{"formula": "Sr2GdO4", "sg": "Pbam", "case": "neutral Gd vacancy defect, Gd-rich", "xc": "ML-DFT (r2SCAN)", "unrelaxed formation energy [eV]": 14}
{"formula": "Ra4NaSiP4S14", "sg": "P-3m1", "xc": "ML-r²SCAN with spin–orbit coupling", "r2SCAN gap with the coupling [eV]": 1.8}
{"formula": "MgMo2Zr6", "sg": "P-6", "xc": "ML-DFT (r2SCAN)", "plasmonic quality −ε1/ε2 at 633 nm": 0.1}
{"formula": "LaIr2Zn3", "sg": "P6/mmm", "xc": "ML-DFT (r2SCAN)", "mean sound speed [km/s]": 2.2}